| compound | space group | case | functional | result |
|---|---|---|---|---|
| CsK8Br | P4/nmm | (112) surface | ML-RPBE | E_ads(H) from RPBE 0.04 eV |
| V2O5 | P4/n | (101) surface | an ML model of the study of adsorption in HSE06+D4 (starting from r2SCAN+rVV10's structures) | H adsorption energy (HSE06+D4) -1.07 eV |
| Rh₅Be₄P(010) surface | Cmmm, orthorhombic | - | ML-RPBE | E_ads(N) from RPBE 0.53 eV |
| MnNi(110) surface | Pm3̄m, cubic | - | ML-DFT-r2SCAN | ΔE_O* (r2SCAN) -0.88 eV |
| Rb₂CdGeTe₄(110) surface | I4̄2m, tetragonal | - | ML-DFT-r2SCAN | r²SCAN adsorption energy of NH₃ -0.58 eV |
| Dy₄P₃S(100) surface | I4/mmm, tetragonal | - | ML-DFT-r2SCAN | ΔE_H* (r2SCAN) 0.57 eV |
| ZrTaAs(010) surface | Pnma, orthorhombic | - | ML-RPBE | E_ads(H) from RPBE -1.08 eV |
| Ba2SrNb2As4 | P21/c | (001) surface | ML-RPBE | E_ads(Cl) from RPBE -2.44 eV |
| YNi₅Si₃(100) surface | Pnma, orthorhombic | - | ML-DFT-r2SCAN | ΔE_N* (r2SCAN) -1.01 eV |
| In₃Ga₂Bi(100) surface | Pn3̄m, cubic | - | ML-DFT-r2SCAN | r²SCAN adsorption energy of OH -0.08 eV |
| Pd₂Hg₃(112) surface | I4/mmm, tetragonal | - | ML-RPBE | E_ads(H) from RPBE 0.10 eV |
| Ag₂CdSiSe₄(001) surface | I4̄2m, tetragonal | - | an ML model of the study of adsorption in HSE06 (starting from r2SCAN+rVV10's structures) | E_ads(O) from HSE06 1.79 eV |
| Rh₂DyIn(301) surface | I4/mmm, tetragonal | - | an ML model of the study of adsorption in HSE06+D4 (starting from r2SCAN's structures) | H adsorption energy (HSE06+D4) -0.92 eV |
| TaMnPt₂(110) surface | P4/mmm, tetragonal | - | ML-RPBE | E_ads of CO (RPBE) -1.44 eV |
| TiMnCo₄(100) surface | Pbca, orthorhombic | - | ML-BEEF-vdW, on RPBE's structures | BEEF-vdW hydrogen adsorption energy E_ads -0.63 eV |
| YNd₅Al₃(101̄0) surface | P6₃/mcm, hexagonal | - | an ML model of the study of adsorption in HSE06+D4 (starting from r2SCAN's structures) | N adsorption energy (HSE06+D4) -2.74 eV |
| Zn2Ga3Ge5 | P-1 | (121) surface | ML-DFT-r2SCAN | ΔE_C* (r2SCAN) 3.51 eV |
| Mn₃CuGe₃PdO₁₂(101̄) surface | P2₁, monoclinic | - | an ML model of the study of adsorption in HSE06 (starting from r2SCAN's structures) | E_ads(H) from HSE06 -1.45 eV |
| CsYHf₂O₆(112̄0) surface | P3̄1m, trigonal | - | an ML model of the study of adsorption in HSE06 (starting from r2SCAN's structures) | E_ads(H) from HSE06 0.84 eV |
| PdScAlTe5 | C2/m | (100) surface | an ML model of the study of adsorption in HSE06+D4 (starting from r2SCAN's structures) | N adsorption energy (HSE06+D4) 1.41 eV |
| HoCr4Ga8 | I4/mmm | (100) surface | ML-DFT-r2SCAN | ΔE_N* (r2SCAN) -0.99 eV |
| LaRh₂B₂C(001) surface | I4/mmm, tetragonal | - | an ML model of the study of adsorption in HSE06+D4 (starting from r2SCAN's structures) | adsorption energy E_ads of CO calculated using HSE06 with the D4 dispersion correction -2.06 eV |
| TbTiTaN4 | Cmc21 | (010) surface | an ML model of the study of adsorption in HSE06 (starting from r2SCAN's structures) | E_ads of CO (HSE06) -1.11 eV |
| Rh₆CdCuB₄(101̄0) surface | P6₄22, hexagonal | - | ML-DFT-r2SCAN | ΔE_H* (r2SCAN) -0.65 eV |